Machine-learning estimates, not calculations

We ran estimated HSE06 on a nearest-neighbor pair of a P atom occupying a C site and Cu in place of one Si atom in 4H-SiC (remark: shallow levels aren't counted) and found that its position of the -1/-2 level above the VBM is 2.11 eV. We ran ML-predicted HSE06 on a single N atom replacing O directly beside Cd occupying one Hf site in monoclinic HfO2 [P21/c] (remark: shallow levels aren't counted) and found that its ε(+1/0) referenced to the valence band edge is 2.13 eV.